# Values estimated by a neural network (not first-principles results)

ML-r²SCAN run on YMn₃Ni₄S₉ (Pmn2₁) finished: bulk modulus B = 72 GPa
ML-r2SCAN+rVV10 run on Rb₂SiP₂ (Ibam) finished: bulk modulus B = 26 GPa
ML-r²SCAN run on Y₃ScAl₂Ga₂O₁₂ (Pm) finished: bulk modulus B = 203 GPa
ML-r²SCAN run on NaTc₁₂Br₂₅ (P-1) finished: bulk modulus B = 12 GPa